Machine-learning estimates, not calculations

estimated r2SCAN+rVV10 predicts that Cmcm NiB(010) on Fd-3m ZnRh2O4(110) (remark: this method failed a lab check: work of separation) has an ideal work of separation (W_sep) of 2.54 J/m².
estimated r2SCAN+rVV10 predicts that a cubic CsCl(100)/cubic SrTiO3(100) stack has an ideal work of separation (W_sep) of 0.47 J/m².
estimated r2SCAN+rVV10 gives a hexagonal AuSn(0001)/rhombohedral InF3(0001) stack (remark: this method failed a lab check: work of separation) an ideal work of separation (W_sep) of 0.57 J/m².
estimated r2SCAN+rVV10 predicts that a tetragonal CuGaSe2(110)/tetragonal CdZnTe2(100) [zincblende (110)] stack has an ideal work of separation (W_sep) of 0.2 J/m².
estimated r2SCAN+rVV10 predicts that a cubic Ni(110)/hexagonal Co(0001) stack has an ideal work of separation (W_sep) of 3.9 J/m².
estimated r2SCAN+rVV10 predicts that an orthorhombic LaRh(010)/orthorhombic Sr3As4(110) stack (remark: this method failed a lab check: work of separation) has an ideal work of separation (W_sep) of 1.23 J/m².
estimated r2SCAN+rVV10 predicts that a hexagonal NdGa2(10-12)/orthorhombic CrB(010) stack has an ideal work of separation (W_sep) of 3.73 J/m².
estimated r2SCAN+rVV10 gives a cubic ThRh3(110)/tetragonal AlInAs2(001) [zincblende (100)] stack (remark: this method failed a lab check: work of separation) an ideal work of separation (W_sep) of 2.74 J/m².
estimated r2SCAN+rVV10 predicts that a hexagonal MoP(10-10)/hexagonal Ti3SiC2(0001) stack has an ideal work of separation (W_sep) of 4.76 J/m².
estimated r2SCAN+rVV10 gives P-3m1 Ag2F(01-11) on F-43m TaRuSb(110) (remark: this method failed a lab check: work of separation) an ideal work of separation (W_sep) of 2.23 J/m².
estimated r2SCAN+rVV10 gives P42/n Nb3Si(100) on Fm-3m KCl(100) (remark: this method failed a lab check: work of separation) an ideal work of separation (W_sep) of 0.66 J/m².
estimated r2SCAN+rVV10 gives a cubic YRh2(100)/hexagonal Nb5N6(10-10) stack an ideal work of separation (W_sep) of 3.86 J/m².
estimated r2SCAN+rVV10 gives P63/mmc Zr(0001) on Pm-3m Ti3AlC(100) an ideal work of separation (W_sep) of 3.6 J/m².
estimated r2SCAN+rVV10 gives a hexagonal Pd2Si(0001)/tetragonal Ca4As2O(001) stack (remark: this method failed a lab check: work of separation) an ideal work of separation (W_sep) of 1.46 J/m².
estimated r2SCAN+rVV10 gives a cubic CsPbBr3(110)/cubic CdTe(110) stack an ideal work of separation (W_sep) of 0.33 J/m².
estimated r2SCAN+rVV10 predicts that a Zn(0001) coating on N-terminated Ti3AlN(111) (remark: this method has passed no lab check, and failed one on pairs that react) has a separation work of 1.69 J/m².
estimated r2SCAN+rVV10 predicts that a cubic GaAs(110)/orthorhombic K2SO4(100) stack has an ideal work of separation (W_sep) of 0.27 J/m².
estimated r2SCAN+rVV10 predicts that a cubic ScRh3(110)/cubic Ba2MgWO6(100) stack (remark: this method failed a lab check: work of separation) has an ideal work of separation (W_sep) of 2.02 J/m².
estimated r2SCAN+rVV10 predicts that I4/mmm TiAl3(101) on P-3m1 CaO2H2(0001) (remark: this method failed a lab check: work of separation) has an ideal work of separation (W_sep) of 0.7 J/m².
estimated r2SCAN+rVV10 gives a hexagonal MnAs(10-10)/cubic Cr(111) stack an ideal work of separation (W_sep) of 2.92 J/m².
estimated r2SCAN+rVV10 gives a tetragonal Nb5Se4(100)/rhombohedral Ga2O3(01-12) stack (remark: this method failed a lab check: work of separation) an ideal work of separation (W_sep) of 0.76 J/m².
estimated r2SCAN+rVV10 gives a Na(110) coating on Ti-terminated Ti3SiC2(0001) (remark: this method has passed no lab check, and failed one on pairs that react) a separation work of 1.29 J/m².
estimated r2SCAN+rVV10 predicts that a cubic V(111)/orthorhombic CrB(010) stack has an ideal work of separation (W_sep) of 5.59 J/m².
estimated r2SCAN+rVV10 predicts that a tetragonal Ta2Si(101)/tetragonal Cu2ZnGeSe4(101) stack (remark: this method failed a lab check: work of separation) has an ideal work of separation (W_sep) of 2.43 J/m².
estimated r2SCAN+rVV10 gives a hexagonal NbSe2(0001)/hexagonal YCu5(0001) stack an ideal work of separation (W_sep) of 2.04 J/m².
estimated r2SCAN+rVV10 predicts that a monoclinic Lu2Si2O7(110)/hexagonal TlInS2(0001) stack has an ideal work of separation (W_sep) of 0.28 J/m².
estimated r2SCAN+rVV10 gives a hexagonal YSi2(10-11)/orthorhombic Ru5Si3(110) stack an ideal work of separation (W_sep) of 3.7 J/m².
estimated r2SCAN+rVV10 predicts that a Mg(0001) coating on NbSi2(11−21) (remark: this method has passed no lab check, and failed one on pairs that react) has a separation work of 2 J/m².
estimated r2SCAN+rVV10 predicts that Sr(111) on Ta2C(01−12) (anti-CdI2 structure) (remark: this method has passed no lab check, and failed one on pairs that react) has a separation work of 2.01 J/m².
estimated r2SCAN+rVV10 predicts that a cubic AlP(110)/cubic YNiSb(110) stack has an ideal work of separation (W_sep) of 1.45 J/m².
estimated r2SCAN+rVV10 predicts that a cubic TmAu(111)/cubic V3Ge(111) stack has an ideal work of separation (W_sep) of 3.01 J/m².
estimated r2SCAN+rVV10 gives Pnma Sb2Se3(100) on I-42m Cu2HgGeS4(001) an ideal work of separation (W_sep) of 0.33 J/m².